- NaEuCuO$_3$ [C2/m]: ML-r²SCAN shifted to the HSE06 gap static index of refraction (electronic only) 2.2
- Rb$_2$Ge$_4$O$_7$ [P-3m1]: ML-DFT (r2SCAN) crystallographic density D$_x$ 4.3 g/cm3
- CuZn2AlSe4 [I-42m], interstitial Ru: ML-r²SCAN, against HSE06's band edges trap depth of the deepest defect level, relative to the nearest band edge 0.9 eV
- BiGa$_2$Se$_4$ [P4/nnc]: ML-r²SCAN+rVV10 Θ$_D$ from the first moment of the phonon DOS 276 K
- RbNaLiAsO$_4$ [Cc]: ML-DFT (r2SCAN) highest piezoelectric d constant for shear deformation 15 pC/N
- C$_7$H$_{12}$O$_4$ [C2]: ML-r²SCAN+rVV10 θ$_{Debye}$ 352 K
- Cr$_2$Ge$_3$W$_6$Se$_{16}$ [C2/m]: ML-DFT (r2SCAN) Θ$_D$ from the first moment of the phonon DOS 331 K
- Zr$_2$Co$_2$Sn [Cmmm]: ML-DFT (r2SCAN) interband contribution to ε$_2$ at 5 eV 10
- hafnium digermanide [Pmmn]: ML-DFT (r2SCAN) Ranganathan–Ostoja-Starzewski anisotropy index 0.3
- BaNaTi$_4$Co$_4$Pd$_{10}$ [P4/mmm]: ML-DFT (r2SCAN) interband contribution to ε$_2$ at 5 eV 6.6
- AlGeS$_3$ [P-31m]: ML-r²SCAN + SOC spin-splitting coefficient α$_{VB}$ 0.000 eV Å
- LaSrAu$_2$Ga$_2$ [P-3m1]: ML-DFT (r2SCAN) lowest principal unscreened plasma frequency 3.5 eV
- Ga2MnS4 [Fd-3m]: ML-r²SCAN+rVV10 Debye sound velocity v$_D$ 3.2 km s⁻¹
- La$_{13}$Mg$_3$ [Amm2]: ML-DFT (r2SCAN) lowest plasmon energy ħω_pl 10 eV
- C$_8$H$_{16}$F$_2$O$_2$S$_2$ [P2$_1$/c]: ML-r²SCAN+rVV10 shifted to the HSE06 gap predicted absorption onset relative to the band gap 0.08 eV
- I4/m Zr5Te4(110) on Fm-3m RbI(110), fit 4: ML-r²SCAN+rVV10 interface dipole potential step ΔV 0.9 eV
- Zr$_{11}$WO$_{24}$ [Pmm2]: ML-r²SCAN+U and HSE06 highest transverse thin-film piezoelectric coefficient e$_{31}$,f 2.7 C m⁻²
- Pd13Au3 [Amm2]: ML-DFT (r2SCAN) crystal binding energy relative to isolated atoms 4.0 eV/atom
- Zr$_8$Mn$_3$Pt [P4/mmm]: ML-DFT (r2SCAN) volume-normalised absorption cross-section of a small spherical particle in water over 700–1350 nm 4.4 μm²/μm³
- Cd$_{12}$ZrSi$_5$O$_{24}$ [P1]: ML-r²SCANh magnetization M 0.00 Bohr magnetons per atom
- C40-structured TaSi$_2$ (11−21) covered by Cd (0001): ML-r²SCAN+rVV10 metal–substrate distance 2.3 Å
- RbZnFeF6 [P-31c], at 300 K: ML-DFT (r2SCAN) heat-capacity-weighted anharmonic phonon linewidth as a percentage of frequency 5.7
- AlCuPtAu$_8$ [Fm-3m]: ML-DFT (r2SCAN) interband contribution to ε$_2$ at 5 eV 5.3
- Mg6Si3Ag6Ge [P-421m]: ML-DFT (r2SCAN) volume-normalised absorption cross-section of a small spherical particle in water over 400–700 nm 15 μm²/μm³